compound & space group & system & method & remark & result \\
\hline
IrLiAsSi & P6$_3$mc & (10$\bar{1}$2)-oriented surface & ML-r2SCAN meta-GGA & - & surface energy 0.93 J/m2 \\
YScB$_2$O$_6$ & R$\bar{3}$ & - & ML-r2SCAN meta-GGA & - & hole mass 2.07 m_e \\
Cs$_2$PbGe$_2$O$_6$ & R$\bar{3}$m & - & ML-r2SCAN meta-GGA & - & formation energy -1.81 eV/atom \\
Ti-Pd-Zn compound Ti$_2$PdZn$_3$ & Fmmm & - & ML-r2SCAN meta-GGA & - & estimated band gap 0.00 eV \\
PbHfO$_3$/K$_{0.5}$Na$_{0.5}$SbO$_3$ heterostructure (substrate: AgNbO$_3$(001)) & - & - & an ML model of a dielectric-dependent hybrid with spin–orbit coupling & this method failed a lab check & hole barrier from the first layer into the second 1.46 eV \\
ZnInON & Pca21 & - & ML-r2SCAN meta-GGA & without LO-TO splitting & highest zone-center phonon 608 cm-1 \\
hafnium scandium oxide (HfScO$_4$) & P2/c & (111)-oriented surface & an ML model of the study of adsorption in HSE06 (starting from r2SCAN's structures) & - & adsorption energy of H by HSE06 -2.07 eV \\
Sr2CaFe2Cu9Si & C2/m & neutral Fe vacancy, Fe-rich & ML-r2SCAN meta-GGA & - & formation energy 0.66 eV \\